Surrogate-model predictions

cubic GaP, nearest-neighbor pair of a Mn_i interstitial and Cu in place of one Ga atom by ML-HSE06 (remark: shallow levels aren't counted) → energy of the -1/-2 transition above the valence band top 2.16 eV